Estimates from a network trained on simulations for possibly hypothetical materials (not simulated directly)

ML-r2SCAN predicts that tetragonal ZrPd6Ta (P4/mmm) has an imaginary part of the interband dielectric function at 0.5 eV of 20.1.
ML-r2SCAN predicts that tetragonal AuPdGa (I4mm) has an imaginary part of the interband dielectric function at 0.5 eV of 31.2.
ML-r2SCAN predicts that monoclinic Ir3Cu2P2 (P21/c) has an imaginary part of the interband dielectric function at 0.5 eV of 40.6.
ML-r2SCAN predicts that Ce2GaTeRh3 (P63/mmc) has an imaginary part of the interband dielectric function at 0.5 eV of 49.
ML-r2SCAN predicts that tetragonal Pd6AuZn (P4/mmm) has an imaginary part of the interband dielectric function at 0.5 eV of 72.
ML-r2SCAN predicts that Y3Hf2BiPt6 (R-3) has an imaginary part of the interband dielectric function at 0.5 eV of 67.
ML-r2SCAN gives orthorhombic DyPdSn4 (Cmcm) an imaginary part of the interband dielectric function at 0.5 eV of 93.
ML-r2SCAN predicts that orthorhombic Ba2Au3Ge (Pmm2) has an imaginary part of the interband dielectric function at 0.5 eV of 29.8.
ML-r2SCAN predicts that tetragonal YRh5Zn4 (P4/mmm) has an imaginary part of the interband dielectric function at 0.5 eV of 58.
ML-r2SCAN gives orthorhombic TaNbMo2Si4 (Amm2) an imaginary part of the interband dielectric function at 0.5 eV of 62.
ML-r2SCAN+rVV10 predicts that La6Th3AsBr2 (C2/m) has an imaginary part of the interband dielectric function at 0.5 eV of 81.
ML-r2SCAN gives SrCa2Ga2Cu6Au (P1) an imaginary part of the interband dielectric function at 0.5 eV of 96.
ML-r2SCAN predicts that orthorhombic SrIn2Ge (Cmcm) has an imaginary part of the interband dielectric function at 0.5 eV of 40.2.
ML-r2SCAN predicts that monoclinic Sc4Ni5Ag (Pm) has an imaginary part of the interband dielectric function at 0.5 eV of 76.
ML-r2SCAN predicts that tetragonal SrRuIrGe2 (I-4m2) has an imaginary part of the interband dielectric function at 0.5 eV of 14.6.
ML-r2SCAN predicts that orthorhombic Sr2Ta16Zn6In3 (Ima2) has an imaginary part of the interband dielectric function at 0.5 eV of 74.
ML-r2SCAN predicts that tetragonal LaPtAlN (P4/nmm) has an imaginary part of the interband dielectric function at 0.5 eV of 15.0.
ML-r2SCAN predicts that trigonal TaMnGaRu2W8 (P-3m1) has an imaginary part of the interband dielectric function at 0.5 eV of 91.
ML-r2SCAN gives Nb2Fe4Zn3 (C2/m) an imaginary part of the interband dielectric function at 0.5 eV of 68.
ML-r2SCAN gives rhombohedral Sc3Cu8Ga (R3m) an imaginary part of the interband dielectric function at 0.5 eV of 98.
ML-r2SCAN gives tetragonal Ba2CuGa7 (P4mm) an imaginary part of the interband dielectric function at 0.5 eV of 66.
ML-r2SCAN gives Ti4AlRh3 (P4/mmm) an imaginary part of the interband dielectric function at 0.5 eV of 76.
ML-r2SCAN gives La5Pt3Cu2Mg15 (I4mm) an imaginary part of the interband dielectric function at 0.5 eV of 107.
ML-r2SCAN gives monoclinic Nb4In24Ga3Cu2 (C2/m) an imaginary part of the interband dielectric function at 0.5 eV of 100.
ML-r2SCAN predicts that hexagonal Hf5B2 (P-6m2) has an imaginary part of the interband dielectric function at 0.5 eV of 58.
ML-r2SCAN gives orthorhombic YPtGeGa (Cmcm) an imaginary part of the interband dielectric function at 0.5 eV of 38.4.
ML-r2SCAN predicts that YPdAuAl2 (Pmn21) has an imaginary part of the interband dielectric function at 0.5 eV of 63.
ML-r2SCAN gives RhIr2Ti3 (P4/mmm) an imaginary part of the interband dielectric function at 0.5 eV of 49.
ML-r2SCAN predicts that BaAgIn2Ga (I4mm) has an imaginary part of the interband dielectric function at 0.5 eV of 29.3.
ML-r2SCAN predicts that Y8Ni2Sn2H18Au3 (I4/mmm) has an imaginary part of the interband dielectric function at 0.5 eV of 35.2.
ML-r2SCAN gives tetragonal Hf5Pb2C3 (I4/mmm) an imaginary part of the interband dielectric function at 0.5 eV of 43.1.
ML-r2SCAN predicts that monoclinic CaPdSi4 (C2/m) has an imaginary part of the interband dielectric function at 0.5 eV of 22.3.